Estimated by a model fitted to DFT

beta-Ga₂O₃ (C2/m), Cl(O)-Li(Ga) complex | surrogate HSE06 hybrid DFT (remark: shallow levels aren't counted) | trap level E_t − E_v (1+/0) 1.15 eV
wurtzite BeO (P63mc), Te on O's site next to a vacancy of O | ML-predicted HSE06 hybrid DFT | binding energy of the complex (isolated defects minus complex) for Fermi energy at the valence band edge -1.36 eV